Fm-3m Ir(100) on F-43m ZrCoBi(100)
functional: ML-r2SCAN+rVV10 with HSE06 band edges
remark: this method failed a lab check
E_c − E_F at the interface: 0.62 eV

LaSn2 (space group Fd-3m)
functional: ML-r2SCAN meta-GGA
electron-phonon resistivity at 300 K: 38.2 μΩ·cm